Machine-learning estimates, not calculations

[estimated r²SCAN+rVV10] orthorhombic ScSi(010) deposited on cubic Fe4N(100): work of separation = 3.65 J/m²
[estimated r²SCAN+rVV10] Pb(001)/GeO2(110) (rutile structure) stack (remark: this method failed a lab check: a work of adhesion's change between two substrates): work of separation = 0.69 J/m²